Estimated by a model fitted to DFT

{"compound": "w-AlN", "system": "nearest-neighbor pair of a sodium interstitial and phosphorus on the nitrogen site", "method": "surrogate HSE06", "remark": "shallow levels aren't counted", "+3/+2 charge-state transition energy above the VBM [eV]": 0.07}